Rough figures, taken from calculations and perturbed at random.

For monolayer MoxW1−xSe2 (x = 0.5) stacked on monolayer HfS2, the conduction band offset of Mo0.5W0.5Se2 with respect to HfS2 expected from approximate r²SCAN+rVV10 with HSE06 band edges is 1.34 eV.
Next is the orthorhombic PbO(100)/cubic AlP(110) interface, where approximate r²SCAN+rVV10 puts the interfacial work of separation at 0.7 J m-2.
If you need the electron injection barrier for ScH2 on ZnO(10-10) (remark: this method failed its lab check), approximate r²SCAN with HSE06 band edges gives about -0.35 eV.
Checked the approximate r²SCAN+rVV10 with HSE06 band edges valence band offset of Bi2O3 with respect to Ge4As2Te7 for monoclinic Bi2O3(10-1) on top of rhombohedral Ge4As2Te7(0001) and got about -0.94 eV.
For a system consisting of monolayer WSSe stacked on monolayer MoSe2, the approximate r²SCAN+rVV10 with HSE06 band edges conduction band offset of WSSe with respect to MoSe2 is about 0.97 eV.
The approximate r²SCAN energy of segregation to the interface from within Si0.75Ge0.25 for interstitial O at the Si/Si0.75Ge0.25(001) interface (0.83×10¹⁴ per cm²) (remark: the alloy is an ordered stand-in; a nearly equal site gives another shift) is about 0.08 eV.
Approximate r²SCAN highest saddle-point energy for solute jumps for vacancy-assisted diffusion of substitutional Y on Al sites in wurtzite AlN (-3 charge state): 1.3 eV.
